Surrogate-model predictions

Within ML-estimated HSE06, C on Al's site next to W on Al's site in rhombohedral LaAlO3 in R-3c (remark: shallow levels aren't counted) is found to have a (3+/2+) triple donor level above the valence band of 3.41 eV. Within estimated HSE06, B_Si–Ge_i in zinc blende SiGe (ordered alloy structure) is found to have an Eb (> 0 is attractive) for n-type limit, EF = Ec of 0.54 eV. K on Mg's site next to Mn on Mg's site in MgO in Fm-3m was studied in ML-HSE06 (remark: shallow levels aren't counted), where its (1-/2-) double acceptor level above the valence band equals 6.26 eV. Within ML-HSE06, Ga_As–Sc_Ga in zinc blende gallium arsenide in F-43m, #216 is found to have an Eb (> 0 is attractive) for (Ga_As-Sc_Ga)′ from Ga_As′ + Sc_Ga^{×} of 0.18 eV. Within ML-estimated HSE06, vanadium interstitial migration in zinc blende gallium phosphide in F-43m, #216 (charge state +1) is found to have a migration barrier of 1.01 eV. Within ML-HSE06, C on O's site next to interstitial O in α-Al2O3 in R-3c (remark: shallow levels aren't counted) is found to have a (1+/0) donor level above the valence band of 3.27 eV. Within ML-predicted HSE06, Be_i–N_i in wurtzite gallium nitride in P63mc, #186 is found to have an Eb (> 0 is attractive) for (Be_i-N_i)^{•••} from Be_i^{••} + N_i^{•} of -0.85 eV. Sb on Sn's site next to Ti on Sn's site in rutile SnO2 in P42/mnm was studied in surrogate HSE06, where its Eb (> 0 is attractive) for EF = Ev + Eg/2 equals 0.08 eV. Within ML-estimated HSE06, Ga_Mo–O_S in molybdenite (molybdenum disulfide) in P63/mmc, #194 is found to have an Eb (> 0 is attractive) for (Ga_Mo-O_S)′′ from Ga_Mo′′ + O_S^{×} of 0.25 eV. Within estimated HSE06, Ca_Hf–Li_Hf in HZO in Pc, #7 (ordered alloy structure) (remark: shallow levels aren't counted) is found to have a (3-/5-) transition level above the valence band of 2.18 eV. Within ML-estimated HSE06, Sb interstitial migration in bixbyite indium oxide in Ia-3, #206 (charge state -1) is found to have a migration barrier of 1.45 eV. Mg_Ce–V_Ce in cubic ceria was studied in ML-HSE06 (remark: shallow levels aren't counted), where its (1-/2-) double acceptor level above the valence band equals 1.36 eV. C_N–Cl_i in wurtzite aluminum nitride was studied in surrogate HSE06, where its Eb (> 0 is attractive) for EF = Ev + Eg/2 equals 1.87 eV. Within ML-HSE06, Si_Zn–Te_Se in zinc blende ZnSe in F-43m, #216 is found to have an Eb (> 0 is attractive) for (Si_Zn-Te_Se)^{••} from Si_Zn^{••} + Te_Se^{×} of 0.13 eV. Within estimated r2SCAN, In interstitial migration in diamond-cubic silicon in Fd-3m, #227 (charge state 0) is found to have a migration barrier of 1.11 eV. Within ML-estimated HSE06, Ag_Zr–W_Zr in baddeleyite (zirconia) is found to have an Eb (> 0 is attractive) for (Ag_Zr-W_Zr)′′′ from Ag_Zr′′′ + W_Zr^{×} of 0.2 eV. Within ML-HSE06, Mg_Y–V_Y in bixbyite yttrium oxide (remark: shallow levels aren't counted) is found to have a (0/1-) acceptor level below the conduction band of 4.05 eV. Within surrogate r2SCAN, vanadium interstitial migration in β-gallium oxide in C2/m, #12 (charge state +4) is found to have a migration barrier of 0.94 eV. P_Si–V_C in 4H-silicon carbide was studied in ML-predicted HSE06 (remark: shallow levels aren't counted), where its (0/1-) acceptor level above the valence band equals 2.29 eV. Cu on B's site next to Li on B's site in h-BN in P63/mmc was studied in ML-predicted HSE06, where its Eb (> 0 is attractive) for (Cu_B-Li_B)^{•} from Cu_B^{×} + Li_B^{•} equals 1.99 eV. Within surrogate r2SCAN, Ta migration by the interstitial mechanism in WS2 in P63/mmc (bulk 2H, charge 0) is found to have a migration barrier of 1.43 eV. Within ML-HSE06, Al_Hf–Hf_i in monoclinic hafnium oxide in P21/c, #14 (remark: shallow levels aren't counted) is found to have a (2+/1+) double donor level above the valence band of 4 eV. Within ML-estimated HSE06, B_Sc–Y_Sc in cubic scandium oxide (remark: shallow levels aren't counted) is found to have a (0/2-) transition level below the conduction band of 0.38 eV. Cl_O–La_Cu in cuprous oxide in Pn-3m, #224 was studied in ML-estimated HSE06 (remark: shallow levels aren't counted), where its (2+/1+) double donor level below the conduction band equals 1.99 eV. Mn on W's site next to Re on W's site in 2H-WSe2 in P63/mmc was studied in ML-HSE06, where its Eb (> 0 is attractive) for (Mn_W-Re_W)^{×} from Mn_W′ + Re_W^{•} equals 0.51 eV. Mg interstitial migration in zinc blende ZnTe in F-43m, #216 (charge state 0) was studied in estimated r2SCAN, where its migration barrier equals 1.01 eV. Mn interstitial migration in zircon-type hafnium silicate in I41/amd, #141 (charge state +3) was studied in ML-estimated r2SCAN, where its migration barrier equals 0.73 eV. Te interstitial migration in diamond-cubic germanium in Fd-3m, #227 (charge state 0) was studied in ML-estimated HSE06, where its migration barrier equals 1.45 eV. Within surrogate HSE06, As_Sr–Ge_Sr in tetragonal strontium titanate (remark: shallow levels aren't counted) is found to have a (3+/1+) transition level below the conduction band of 1.11 eV. Ta_Zr–V_Zr in zirconium silicate in I41/amd, #141 was studied in ML-estimated HSE06 (remark: shallow levels aren't counted), where its (1-/3-) transition level above the valence band equals 1.79 eV. Within estimated HSE06, Ga_O–V_Zn in zincite (zinc oxide) (remark: shallow levels aren't counted) is found to have a (1+/0) donor level above the valence band of 1.95 eV. Within ML-predicted HSE06, O on N's site next to interstitial Fe in Si2N2O in Cmc21 is found to have an Eb (> 0 is attractive) for neutral defects of 1.29 eV.